Surrogate-model predictions

Formula, Method, Remark, Ideal work of separation [J/m^2]
YCu5(10-10)/ZrTe(10-10) stack, surrogate r2SCAN+rVV10, -, 1.61
Sc2C(0001)/Nb4AlC3(0001) stack, surrogate r2SCAN+rVV10, -, 3.37
ScPt3(111)/monoclinic MoO2(100) stack, surrogate r2SCAN+rVV10, -, 2.46
Zr3Si(100)/BaCu2O2(001) stack, surrogate r2SCAN+rVV10, this method failed a lab check: work of separation, 2.87
6H SiC(0001)B/KPrO2(0001) stack, surrogate r2SCAN+rVV10, -, 1.05
RuO2(101)/LaZn(111) stack, surrogate r2SCAN+rVV10, -, 5.36
Immm Rb2PtS2(011) on P4/nmm LaOF(101), surrogate r2SCAN+rVV10, -, 0.39
GaF3(0001)/SiO2(101) (P41212) stack, surrogate r2SCAN+rVV10, -, 2.63
P63/mmc Cr2AlC(0001) on Fm-3m Co2FeSi(110), surrogate r2SCAN+rVV10, -, 5.43
Cr3Si(100)/LaPd3(110) stack, surrogate r2SCAN+rVV10, -, 3.51
P-3m1 PdTe2(0001) on Im-3m W(110), surrogate r2SCAN+rVV10, -, 2.47
Zr2Se(010)/KLaO2(0001) stack, surrogate r2SCAN+rVV10, this method failed a lab check: work of separation, 0.45